A fitted model's guesses for real and hypothetical materials (not first-principles results):

Calculations on V3Sb(111) deposited on HfSe2(0001) with ML-r²SCAN+rVV10 with HSE06 band edges (remark: this method failed a lab check) yield an electron Schottky barrier of 0.22 eV.